Neural-network predictions for real and hypothetical materials:

At the ML-r2SCAN level, the (0001) face of CaZnHf2O6 (#148) shows an ionization potential (IP) of 6.63 eV.
At the ML-r2SCAN+rVV10 level, a-Ta2O5-Y2O3-TiO2-SiO2 (molar ratio 50.4:14.9:21.5:13.2) (remark: a learned potential made the glass) shows a volumetric mass density of 6.57 g/cm^3.
According to ML-r2SCAN+rVV10 with HSE06 band edges, In (101)/NaF (110) (rock salt structure) has a φ_Bn of 2.86 eV.
At the ML model of a learned potential level, a-Si0.84Al0.12Ti0.04O1.32N0.42 shows a volumetric mass density of 2.52 g/cm^3.
At the ML-r2SCAN+rVV10 level, the (101) surface of Ta2Ni7Se (P4/nmm) shows a surface energy of 1.98 J/m^2.
According to ML-r2SCAN with HSE06 band edges, substitutional chlorine on the oxygen site (Cl_{O}) in HfW2O8 (#198) (in the growth that favours it most) (remark: further charges may be stable) has a formation energy ΔE_f with the Fermi level at the center of the bandgap of 0.05 eV.
According to ML-r2SCAN, the (102) face of NaAs5 (#26) has an ionization potential (IP) of 4.56 eV.
At the ML-r2SCAN+rVV10 level, La4AsAuTe2 (#10) shows a plasma frequency of 2.19 eV.
According to ML-r2SCAN+rVV10, amorphous Ba50Te45Ta5 oxide (remark: a learned potential made the glass) has a modulus of elasticity of 33.1 GPa.
At the ML-r2SCAN level, La2Y3BiMo2 (#11) shows a ΔH_f of -0.25 eV atom⁻¹.
According to ML-PBEsol + spin-orbit coupling, Ti6Cr3S4O9 (#63) has a room-temperature resistivity of 146 micro-ohm cm.
According to ML-r2SCAN+rVV10, the (110) face of RbTlO2 (#122) has an ionization potential (IP) of 4.51 eV.
According to ML-r2SCAN, Ni85Fe8Y7 metallic glass (remark: a learned potential made the glass) has a volumetric mass density of 8.43 g/cm^3.
At the ML-r2SCAN+rVV10 with HSE06 band edges level, 1L antimonene/Pb (100) (remark: this method failed a lab check) shows a φ_Bn of 0.68 eV.
According to ML-HSE06, substitutional zinc on the lithium site (Zn_{Li}) in Li2Te(IO3)6 (#143) (remark: further charges may be stable) has a trap level E_t − E_v (0/+) of 2.62 eV.
At the ML-HSE06 level, ScIn3O6 (#206) shows a predicted E_gap of 3.43 eV.
At the ML-r2SCAN with HSE06 band edges level, substitutional nitrogen on the oxygen site (N_{O}) in Ca3Al2Si3O12 (#230) (remark: further charges may be stable) shows a trap level E_t − E_v (-/0) of 3.23 eV.
According to ML-r2SCAN+rVV10 with HSE06 band edges, RuAl(110) on Mg-ended KMgF3(001) (cubic perovskite structure) has a φ_Bn of 4.43 eV.
According to ML-r2SCAN+rVV10, C16H14N2OS (#4) has a m_e* of 6.4 m₀.
At the ML-r2SCAN level, amorphous In78Sn8Zn8W6 oxide (remark: a learned potential made the glass) shows a low-frequency dielectric constant of 16.8.
At the ML-HSE06 level, a-La0.66Si0.34O1.39N0.19 (remark: a learned potential made the glass) shows a predicted band gap (tail states included) of 4.49 eV.
At the ML-HSE06, on the structure from r2SCAN level, Sr3GaN3 (P63/m) shows an optical dielectric constant ε_∞ calculated with HSE06 of 5.45.
According to ML-r2SCAN+rVV10 with HSE06 band edges, Fm-3m Pt(100) on Fd-3m C(110), fit 4 (remark: this method failed a lab check) has a φ_Bn of 4.12 eV.
According to ML-r2SCAN+rVV10 with HSE06 band edges, the cubic PdGa (111)/cubic GeTe (110) interface (remark: this method failed a lab check) has a φ_Bn of 0.42 eV.